{"compound": "OsSi₄Sb₄", "space_group": "P1, triclinic", "method": "ML-r²SCAN", "clamped-ion permittivity ε∞ computed with the r2SCAN functional": 17.9}
{"compound": "TlAuSe", "space_group": "Cmcm, orthorhombic", "method": "ML-r²SCAN", "clamped-ion permittivity ε∞ computed with the r2SCAN functional": 10.5}
{"compound": "Sr₉Li₃TaNb₂O₁₈", "space_group": "Cmcm, orthorhombic", "method": "ML-HSE", "high-frequency dielectric constant ε∞": 3.57}
{"compound": "Bi₈Mo₇Se₁₄S₁₂", "space_group": "P3, trigonal", "method": "ML-r²SCAN", "clamped-ion permittivity ε∞ computed with the r2SCAN functional": 12.1}
{"compound": "LaTiOF₅", "space_group": "I4mm, tetragonal", "method": "ML-r²SCAN", "clamped-ion permittivity ε∞ computed with the r2SCAN functional": 2.55}
{"compound": "Rb2Mn3MoF12", "space_group": "Pnma", "method": "ML-HSE", "high-frequency dielectric constant ε∞": 2.18}
{"compound": "Ba7Li14Sn7Bi2Te28Se3", "space_group": "P1", "method": "ML-HSE", "high-frequency dielectric constant ε∞": 6.82}
{"compound": "CaMgMo₄O₁₀", "space_group": "P4̄m2, tetragonal", "method": "ML-r²SCANh", "high-frequency dielectric constant ε∞": 5.94}
{"compound": "Gd10Hg5S12O8", "space_group": "P1", "method": "ML-r²SCAN", "clamped-ion permittivity ε∞ computed with the r2SCAN functional": 6.31}
{"compound": "Sr6P2IrO13", "space_group": "R-3m", "method": "ML-r²SCAN", "high-frequency dielectric constant ε∞": 3.79}
{"compound": "BeZn2Ge3As6", "space_group": "I-42d", "method": "ML-r²SCAN", "clamped-ion permittivity ε∞ computed with the r2SCAN functional": 12.7}
{"compound": "Ba₂Zn₂SnF₁₂", "space_group": "P4₂/m, tetragonal", "method": "ML-HSE", "high-frequency dielectric constant ε∞": 2.28}